Estimated by a model fitted to DFT

When tetragonal Ta2Ni (101)/orthorhombic Pd3S (111) is calculated with ML-r2SCAN+rVV10, the ideal work of separation (W_sep) is 4.73 J m⁻².